Calculated results with some random noise added

| Formula | Space group | Case | Theory | Remark | Result |
|---|---|---|---|---|---|
| ferroelectric orthorhombic HfO2 | - | pair made of a N-on-O substitution and a Ti-on-Hf substitution | approximate DFT-HSE06 | the host may rearrange around N_O–Ti_Hf(+5); the host may rearrange around N_O(+5); N_O(+5) may not be converged | binding energy for N_{O}[+5] + Ti_{Hf}[0] → (N_{O}–Ti_{Hf})[+5] (> 0 is attractive) 1.25 eV |
| HfZrO4 | Pc | Ga on Hf's site next to Ta on Hf's site, an ordered alloy | approximate DFT-HSE06 | the host may rearrange around Ga_Hf–Ta_Hf(+2) | charge-state transition level (+2/+1) under the CBM 5.1 eV |
| wurtzite AlN | - | H_{i} migration, charge state +1 | approximate DFT-r2SCAN | - | E_mig within the (0 0 1) plane 0.38 eV |
| α-Al2O3 | - | pair made of a Ti-on-Al substitution and a Zn-on-Al substitution | approximate DFT-HSE06 | - | binding energy for neutral defects (> 0 is attractive) 3.68 eV |